None of the values below was calculated or measured; each is a machine-learned estimate of what the named method would yield. Some random noise has been added.

System: a cobalt–oxygen defect pair (Co_{i}–O_{P}) in ZB InP; functional: surrogate HSE; E_bind (energy released on pairing) for neutral pair from neutral constituents: about 0.84 eV.
[surrogate HSE] The binding energy (positive if they attract) (between neutral defects) for the boron-sulfur pair (B(Si)–S(i)) in zircon-type HfSiO4 is 2.9 eV.
As for a pair made of a gallium monovacancy and manganese at an interstitial site in InGaZnO4 (IGZO) (#10, an ordered alloy), the association energy for neutral pair from neutral constituents (> 0 is attractive) with surrogate HSE comes out at 8.8 eV.
For a system consisting of the complex formed by a Ca substitutional on Mo and a S-site vacancy in molybdenite (MoS2) (P6_3/mmc), the surrogate HSE binding energy of the complex (> 0 is attractive) for neutral defects is 2.11 eV.
With surrogate HSE, the binding energy (positive if they attract) (between neutral defects) for a vacancy of In next to interstitial O in InGaZnO4 (P2/m, an ordered alloy) is 2.1 eV.
Based on surrogate HSE, the E<sub>b</sub> (> 0 is attractive) for neutral pair from neutral constituents for Ni on Zn's site next to interstitial S in zinc-blende ZnS (F-43m) is estimated at 2.6 eV.
